Predictions of a model fitted to DFT for known or invented materials (not calculations):

Mg2SbN3 (Cmcm), at 300 K / ML-r2SCAN / median lifetime (heat carriers) 27 ps
SrIn2Se4 (Cccm), at 300 K / ML-r2SCAN+rVV10 / median lifetime (heat carriers) 14 ps
RuHoPb2O6 (P21/c), 300 K / ML-r2SCAN / median lifetime (heat carriers) 8 ps
La4N2S3 (C2/m), 300 K / ML-r2SCAN+rVV10 / median lifetime (heat carriers) 17 ps
PdCrO5V (P-1), 300 K / ML-r2SCAN+U / median lifetime (heat carriers) 16 ps
GaLa3O2S3 (Pnma), 300 K / ML-r2SCAN / median lifetime (heat carriers) 10 ps
CaSnOTe (Pnma), at 300 K / ML-r2SCAN+rVV10 / median lifetime (heat carriers) 6 ps
BiNi3Zr2LaBSb (I-42d), 300 K / ML-r2SCAN / median lifetime (heat carriers) 16 ps
Sc3AsVS7 (P63), 300 K / ML-r2SCAN / median lifetime (heat carriers) 8 ps
AcBiO3 (Pnma), at 300 K / ML-r2SCAN / median lifetime (heat carriers) 9 ps
W2ScNaO8 (C2/c), 300 K / ML-r2SCAN / median lifetime (heat carriers) 7 ps
Ga2Mg2Y4Se6S5 (C2/m), 300 K / ML-r2SCAN+rVV10 / median lifetime (heat carriers) 15 ps
Ni2ZrO6 (P42/mnm), at 300 K / ML-r2SCAN+U / median lifetime (heat carriers) 5 ps
Cr2B9P13 (Amm2), 300 K / ML-r2SCAN+rVV10 / median lifetime (heat carriers) 56 ps
BaCa4P8 (C2/m), at 300 K / ML-r2SCAN / median lifetime (heat carriers) 9 ps
SnCa2SrSe4 (P2/m), 300 K / ML-r2SCAN+rVV10 / median lifetime (heat carriers) 5 ps